Estimates, from a fitted model

For each compound: ML-estimated E_g [electronvolts]; ML-estimated bulk modulus [gigapascals]
Ge0.97Cu0.03O2: 4.28 92
CdO$_{0.8}$F$_{0.2}$: 2.81 128
Na$_3$Mg$_{0.4}$Zn$_{1.6}$P$_5$O$_{16}$: 6.56 62
CaClPbBiS$_3$: 1.35 40.3
Tb0.95Nd0.05PO4: 8.09 142
Bi$_{3.6}$Sb$_{0.4}$BrCl$_3$O$_4$: 2.89 48.3
SrMgAs$_2$O$_7$: 5.18 78
K$_2$As$_{0.86}$P$_{0.14}$AuS$_4$: 2.10 19.2